ML-r2SCAN+rVV10 predicts that C7H7BrSe (space group Pna21) (remark: without LO-TO splitting) has a top optical phonon of 3020 cm⁻¹.
ML-DFT-r2SCAN predicts that TiY2O5 (space group C2/c) (remark: without LO-TO splitting) has a top optical phonon of 778 cm⁻¹.
ML-DFT-HSE06 gives TaScSr2Ge2O10 (space group P-1) (remark: without LO-TO splitting) a top optical phonon of 889 cm⁻¹.
ML-DFT-r2SCAN gives Y2SbO5 (space group C2) (remark: without LO-TO splitting) a top optical phonon of 703 cm⁻¹.
ML-DFT-r2SCAN predicts that Nb2FeB2 (space group P4/mbm) (remark: without LO-TO splitting) has a top optical phonon of 665 cm⁻¹.
ML-DFT-r2SCAN predicts that CuSi3P5 (space group P1) (remark: without LO-TO splitting) has a top optical phonon of 520 cm⁻¹.
ML-DFT-r2SCAN gives GaSmS3 (space group Pna21) (remark: without LO-TO splitting) a top optical phonon of 399 cm⁻¹.
ML-DFT-r2SCAN predicts that ScYNa2S4 (space group R-3m) (remark: without LO-TO splitting) has a top optical phonon of 329 cm⁻¹.